Estimated by a model fitted to DFT

| Crystal | Method | Remark | Work of separation W_sep [J m⁻²] |
|---|---|---|---|
| TiO2-terminated BaTiO3 (001) covered by Re (0001) | estimated r2SCAN+rVV10 | this method failed a lab check: a work of adhesion's change between two substrates | 2.1 |
| cubic Tl2PtCl6 (100)/cubic CdTe (110) stack | estimated r2SCAN+rVV10 | - | 0.4 |
| hexagonal NiAs (10-10)/rhombohedral SrSn2As2 (0001) stack | estimated r2SCAN+rVV10 | - | 0.7 |
| tetragonal FePd (001)/monoclinic TaAs2 (10-1) stack | estimated r2SCAN+rVV10 | - | 2.8 |
| hexagonal BaAgSb (10-12)/tetragonal K2PtCl4 (111) stack | estimated r2SCAN+rVV10 | - | 0.6 |
| Pm-3m VTc(100) on Fdd2 Sr3As4(110) | estimated r2SCAN+rVV10 | this method failed a lab check: work of separation | 3.4 |
| I4/mmm In(001) on Fm-3m Cu(100) | estimated r2SCAN+rVV10 | - | 2.2 |
| orthorhombic CrB (010)/orthorhombic Cu3AsS4 (010) stack | estimated r2SCAN+rVV10 | this method failed a lab check: work of separation | 2.8 |
| Fm-3m Th(111) on R-3m KLaO2(0001) | estimated r2SCAN+rVV10 | this method failed a lab check: work of separation | 0.3 |
| hexagonal WB2 (0001)/hexagonal YSi2 (10-11) stack | estimated r2SCAN+rVV10 | - | 3.9 |
| Im-3m Ra(100) on Pa-3 MgTe2(100) | estimated r2SCAN+rVV10 | this method failed a lab check: work of separation | 2.7 |
| TaN (10-10) [P-6m2]/B2 YbIn (111) stack | estimated r2SCAN+rVV10 | - | 1.7 |
| orthorhombic TiSi (210)/λ-NdBO3 (101) stack | estimated r2SCAN+rVV10 | this method failed a lab check: work of separation | 1.1 |
| CrB-type NiB (010)/tetragonal MgH2 (100) stack | estimated r2SCAN+rVV10 | this method failed a lab check: work of separation | 1.8 |
| tetragonal Si3Ge (112) [diamond structure (110)]/orthorhombic InBr (110) stack | estimated r2SCAN+rVV10 | - | 1.1 |
| P6/mmm YSi2(10-10) on Fm-3m CaF2(111) | estimated r2SCAN+rVV10 | this method failed a lab check: work of separation | 0.3 |